compound, symmetry, method, Debye sound velocity v_D [km s⁻¹]
Zn2Ir7Sr3, #166, ML-r2SCAN meta-GGA, 2.36
Ag2HgZn3In2S8, P1, ML-r2SCAN meta-GGA, 2.30
ZrMgO3, #99, ML-r2SCAN meta-GGA, 3.65
PtNi4Ti, #216, ML-r2SCAN meta-GGA, 3.59
MoIr2O6, #44, ML-r2SCAN+U, 3.74
Y2PdIn, Cmcm, ML-r2SCAN meta-GGA, 2.22
Bi2VSe4, P-1, ML-r2SCAN meta-GGA, 1.67
ZnInO(PO4), Pnma, ML-r2SCAN meta-GGA, 3.45
PtHoAs, #194, ML-r2SCAN meta-GGA, 2.24
Gd3WO6(BO3), P63, ML-r2SCAN meta-GGA, 3.19
NiPd2In2, Ibam, ML-r2SCAN meta-GGA, 2.13
BiAg4, I4/mmm, ML-r2SCAN meta-GGA, 1.44
Au2Y, #191, ML-r2SCAN meta-GGA, 1.57
Mn8NS7, #216, ML-r2SCAN meta-GGA, 2.74
Ca9Sc3As4P12Pd28, #59, ML-r2SCAN meta-GGA, 2.75
RuNbIn, #63, ML-r2SCAN meta-GGA, 2.89
Mg12Sc6Al9Zn10Si3, P63/mmc, ML-r2SCAN meta-GGA, 4.12
SrYScO4, P-62m, ML-r2SCAN meta-GGA, 4.16
SrGa3Pd2Ti3, #189, ML-r2SCAN meta-GGA, 2.80
Zr8Rh3Au, I4/m, ML-r2SCAN meta-GGA, 2.49
MgCa2SbAs, #123, ML-r2SCAN meta-GGA, 3.41
Nb3Al2In4Ag15, P-1, ML-r2SCAN meta-GGA, 2.15
La6Zn6NiGe4Pd, #127, ML-r2SCAN meta-GGA, 2.47
Pd12Ti7, #2, ML-r2SCAN meta-GGA, 2.51